Estimates for ideal, clean interfaces

formula & method & remark & work of separation per unit area [J/m2] \\
\hline
Pnma Ir2Si(100) on Pm-3n Nb3Sn(110) & estimated r2SCAN+rVV10 & - & 5.6 \\
MoSi$_{2}$(001) (I4/mmm)/Hf$_{2}$Ge(101) (I4/mcm) stack & estimated r2SCAN+rVV10 & - & 3.5 \\
Pm-3m PrHg(110) on Fm-3m NbN(100) & estimated r2SCAN+rVV10 & - & 1.8 \\
Bi(01$\bar{1}$2) (R$\bar{3}$m)/ZrRh$_{3}$(110) (Pm$\bar{3}$m) stack & estimated r2SCAN+rVV10 & - & 2.9 \\
Fm-3m Th(100) on Fm-3m ScSb(100) & estimated r2SCAN+rVV10 & - & 1.6 \\
P63/mmc Dy(0001) on Pm-3m Ba3SnO(110) & estimated r2SCAN+rVV10 & - & 1 \\
Pm-3m Ti3InN(111) on Fd-3m ZnGa2O4(111) & estimated r2SCAN+rVV10 & this method failed a lab check: work of separation & 3.4 \\
Cmce BaB2Se6(001) on F-43m ZnSe(110) & estimated r2SCAN+rVV10 & - & 0.2 \\